Estimates, from a fitted model

For each compound: ML-estimated volume per atom [Å³/atom]; ML-estimated Debye temperature θ_D [kelvins]
Ce2Mn3Si5, 16.6 420
Eu2B4.75P0.25BrO9, 12.5 430
Ni15S19, 15.3 400
Yb0.06Eu0.94TiAgO4, 12.9 360
MgH2S2O8, 11.2 450
TmGe2Ir2, 17.1 260
NiAl2Dy3O (Fd-3m, #227), 19.0 310
NiCe2Si6, 17.9 420